Machine-learned estimates follow: all values approximate what the named method would give, and none is a calculation or measurement. Some random noise has been added.

In this work, the sequential binding energy (energy with which the preformed neutral cluster holds one further neutral interstitial) for the defect in diamond cubic Si (Fd-3m) made by adding interstitial W to a dopant-vacancy complex of composition Te4V at the ML-estimated HSE06 level is about 0.3 eV.
Checked the ML-estimated HSE06 interstitial detachment energy (cost of moving the added interstitial far from the cluster, all species neutral) for diamond cubic silicon (Fd-3m) containing an extra Zn atom between lattice sites attached to the TeV cluster and got 4.8 eV.
If ML-estimated r2SCAN+rVV10 is used for the Al (001)/TaSi₂ (112̄1) interface after the addition of 8.7 atoms of P per square nanometre (remark: this method has passed no lab check, and failed one on pairs that react), the resulting work of separation is about 1.4 J m-2.
For Ga on Hf's site next to Si on Hf's site in HfZrO4 (Pc, an ordered alloy), we find the ML-estimated HSE06 binding energy (positive if they attract) (between neutral defects) to be 0.7 eV.
ML-estimated HSE06 puts the pairing energy (neutral pair from neutral constituents, > 0 is attractive) for Bi at the O position neighboring S at an interstitial site (Bi_O–S_i) in cubic scandium oxide (Ia-3, #206) at about 2.8 eV.
Here the Eb for neutral pair from neutral constituents (positive means attraction) for vanadium on Si's site next to interstitial Ru in zinc-blende SiGe (F-43m, an ordered alloy) is given by ML-estimated HSE06 as about 1.5 eV.
ML-estimated r²SCAN | Te on the Si sublattice at an interface site in the amorphous Zr₀.₉Y₀.₁O₁.₉₅/Si (100) stack (remark: an idealized interface; a learned potential made the glass) | solute segregation energy (energy with the dopant at its preferred interface site less that with it in the semiconductor) | -1.2 eV
Question: For an interface holding C at 12.5 atoms per nm² between Ir (001) and IrO₂ (110) (remark: not checked against measurements), what is the separation energy per unit area (after relaxation, impurity kept on the side that minimizes the energy) in ML-estimated r²SCAN? Answer: 2.38 J m-2.
The incremental binding energy (separate cluster and interstitial minus the combined complex, all neutral) for the C_i defect trapped by the dopant-decorated vacancy Bi3V in Ge, according to ML-estimated HSE06, is about 1.22 eV.
